a-Al24.8Sc7.8Hf6.2O61.2
functional: ML-r2SCAN with HSE06's shift
remark: a learned potential made the glass; this method failed a lab check
predicted Tauc gap: 5.9 eV